Machine-learning estimates, not calculations

ML-r2SCAN+rVV10 gives orthorhombic copper germanium telluride (010)/cubic ScPd3 (100) a work of separation (WoS) of 1.89 J m⁻².
ML-r2SCAN+rVV10 gives the titanium aluminide (101)/TaN-ended ditantalum nitride (10−11) (ε-Fe2N structure) interface (remark: this method has passed no lab check, and failed one on pairs that react) an interfacial cleavage energy of 3.1 J m⁻².